Output of a DFT surrogate for materials that may not exist (not calculations)

Ni2Rh2AsSi (P4mm)
functional: ML-r2SCAN
root-mean-square Fermi velocity: 3.53 ×10⁵ m/s